ML-DFT-r2SCAN gives Ni4Rh3Zn in R-3m an E-modulus of 244 GPa.
ML-DFT-r2SCAN predicts that strontium zinc gold oxide (Sr$_{4}$ZnAu$_{2}$O$_{8}$) in I4/mmm, #139 has an E-modulus of 102 GPa.
ML-DFT-r2SCAN predicts that scandium copper silicide (ScCu$_{5}$Si$_{3}$) in P4mm, #99 has an E-modulus of 143 GPa.
ML-DFT-r2SCAN gives Zr$_{9}$B$_{2}$N$_{6}$ in P$\bar{1}$, #2 an E-modulus of 342 GPa.